| Formula | Symmetry | Functional | RI (long-wavelength limit) |
|---|---|---|---|
| FeNa4Br6F | Cm | ML-r2SCAN+U+rVV10 shifted to the HSE06 gap | 1.78 |